Approximate values from a learned model for materials that may not exist (not calculations)

La4N2Te in R-3m by ML-r2SCAN+rVV10 → Im ε_inter at ħω = 2 eV 4.79
Au2Ti3Ca in Pmc2_1 by ML-r2SCAN → Im ε_inter at ħω = 2 eV 19.1